1. Ag2InAsS4(100) (Pmn2_1, No. 31), from the bulk band edges: ML-HSE06 hybrid DFT ionization potential 6.08 eV